Properties predicted by machine learning for real and hypothetical materials (not simulated directly).

Calculations on N_O in BaKO7Si2Y (P2_1/c, no. 14) with ML-r²SCAN with HSE06 band edges (remark: further charges may be stable) yield an E(0/1-) - E_VBM of 2.58 eV.
With ML-HSE06, we obtain for Va_Se in Ag2CdS3SeSi (Cm, no. 8) (remark: further charges may be stable) an E(0/1-) - E_VBM of 1.57 eV.
Calculations on Ba on Se's site in Ba5Ga4Se10 (Fmm2) with ML-r²SCAN with HSE06 band edges (remark: further charges may be stable) yield an E(0/1-) - E_VBM of 2.13 eV.
With ML-r²SCAN+rVV10 with HSE06 band edges, we obtain for C_As in AsOSbSr4 (I4mm, no. 107) (remark: further charges may be stable) an E(0/1-) - E_VBM of 0.94 eV.
Calculations on Va_Mg in Hg3Mg3S2Se4 (P-1, no. 2) with ML-HSE06 (remark: further charges may be stable) yield an E(0/1-) - E_VBM of 0.85 eV.
With ML-HSE06, we obtain for Li_Sr in SiSr2 (Pnma, no. 62) (remark: further charges may be stable) an E(0/1-) - E_VBM of 0.01 eV.
Calculations on N_O in Pr2(HPO3)3·H2O (P2_1/c, no. 14) with ML-r²SCAN with HSE06 band edges (remark: further charges may be stable; 4f levels left out) yield an E(0/1-) - E_VBM of 3.33 eV.
With ML-r²SCAN+rVV10 with HSE06 band edges, we obtain for Li_Ca in CaF6Sn2 (P-1, no. 2) (remark: further charges may be stable) an E(0/1-) - E_VBM of 1.26 eV.
With ML-r²SCAN+rVV10 with HSE06 band edges, we obtain for Ni_S in NiS4Th2 (P2_1, no. 4) (remark: further charges may be stable) an E(0/1-) - E_VBM of 0.87 eV.
Calculations on Va_Se in CsSeSi (P2_1, no. 4) with ML-r²SCAN with HSE06 band edges (remark: further charges may be stable) yield an E(0/1-) - E_VBM of 2.10 eV.
With ML-HSE06, we obtain for N_O in Bi3O7Sb (P-1, no. 2) (remark: further charges may be stable) an E(0/1-) - E_VBM of 0.84 eV.
With ML-DD-RSH-CAM, we obtain for Al on Ca's site in Ca2Al4SiTeS12 (I-4m2) (remark: further charges may be stable) an E(0/1-) - E_VBM of 2.30 eV.